ML-r2SCAN meta-GGA predicts that Ru in Co at 450 K has a free energy of segregation to grain boundaries of -0.23 eV.
ML-r2SCAN meta-GGA predicts that Ti in Cu at 750 K has a free energy of segregation to grain boundaries of -0.43 eV.
ML-r2SCAN meta-GGA predicts that N dissolved in Al at 750 K has a free energy of segregation to grain boundaries of -0.33 eV.
ML-r2SCAN meta-GGA gives Br dissolved in Cu at 500 K a free energy of segregation to grain boundaries of -1.15 eV.
ML-r2SCAN meta-GGA gives N in Co at 550 K a free energy of segregation to grain boundaries of -0.64 eV.
ML-r2SCAN meta-GGA gives the Ca impurity in HCP Co at T = 600 K a free energy of segregation to grain boundaries of -1.37 eV.
ML-r2SCAN meta-GGA gives O dissolved in Ru at 500 K a free energy of segregation to grain boundaries of -1.48 eV.
ML-r2SCAN meta-GGA gives Sn in Rh at 750 K a free energy of segregation to grain boundaries of -0.53 eV.
ML-r2SCAN meta-GGA gives S dissolved in Pt at 600 K a free energy of segregation to grain boundaries of -1.21 eV.
ML-r2SCAN meta-GGA gives the F impurity in HCP Co at T = 600 K a free energy of segregation to grain boundaries of -1.13 eV.
ML-r2SCAN meta-GGA predicts that Ru dissolved in Co at 750 K has a free energy of segregation to grain boundaries of -0.23 eV.
ML-r2SCAN meta-GGA gives Ca dissolved in Ru at 550 K a free energy of segregation to grain boundaries of -1.16 eV.